Estimated by a model fitted to DFT

formula, space group, system, theory, result
bulk 2H-MoS2, -, V_S vacancy beside substitutional Sr on the Mo sublattice, estimated HSE06, binding energy with the Fermi level at the valence band's top 1.6 eV
h-BN, P63/mmc, Fe on B's site next to interstitial Cl, surrogate HSE06, binding energy of the -2 complex 0.63 eV
α-Al2O3, -, Nb on Al's site next to a vacancy of O, ML-estimated HSE06, binding energy (positive if they attract) (Fermi level at the conduction band's bottom) 2.48 eV
ferroelectric orthorhombic HfO2, -, Mn_Hf-V_Hf pair, surrogate HSE06, binding energy for all-neutral constituents 0.65 eV
wurtzite GaN, P63mc, first-neighbour pair formed by interstitial K and the Sn_Ga substitutional defect, surrogate HSE06, binding energy in the neutral charge state -0.23 eV
rock-salt MgO, -, nearest-neighbor pair of beryllium substituting for magnesium and barium on the magnesium site, ML-predicted HSE06, binding energy of the pair in charge state 0 0.73 eV
cubic diamond (C), -, Be on C's site next to Pd on C's site, estimated HSE06, defect-pair binding energy for Be_C(-1) + Pd_C(+1) → Be_C–Pd_C(0) 5.75 eV
bulk 2H-WS2, -, Na interstitial and Cl at a site normally held by S side by side, ML-predicted HSE06, defect-pair binding energy for Cl_S(0) + Na_i(+1) + e⁻ → Cl_S–Na_i(0) 0.05 eV
cuprite Cu2O, -, C_O-N_O pair, ML-HSE06, "complex binding energy, C_O(-1) + N_O(-1) → C_O–N_O(-2) -0.23 eV"
bixbyite In2O3, -, one Zn atom in place of a host In atom and the S_O substitutional defect side by side, ML-predicted HSE06, binding energy in the neutral charge state 1.49 eV
4H-SiC, -, In_C-O_i pair, surrogate HSE06, binding energy of the pair in charge state +2 1.23 eV
wurtzite AlN, -, Fe on Al's site next to Si on Al's site, ML-predicted HSE06, binding energy (positive if they attract) (between neutral defects) 2.9 eV
β-Si3N4, -, Cd at a Si site next to an O atom at an interstitial site, surrogate HSE06, binding energy (positive if they attract) (between neutral defects) 0.94 eV